Properties predicted by machine learning.

compound	theory	remark	interfacial work of separation [J m⁻²]
Rh(001) on a Re-terminated rhenium diboride-structured ReB2(0001) substrate	ML-r²SCAN+rVV10	this method failed a lab check	5.86
CuPd(110) on a C-terminated tungsten carbide-structured WC(0001) substrate	ML-r²SCAN+rVV10	this method failed a lab check	4.64
Pt(111) on a K2NiF4-structured Sr2TiO4(001) substrate	ML-r²SCAN+rVV10	this method failed a lab check	1.18
Sb(0001) on B-ended YB2(0001) (aluminium diboride structure)	ML-r²SCAN+rVV10	this method failed a lab check	1.63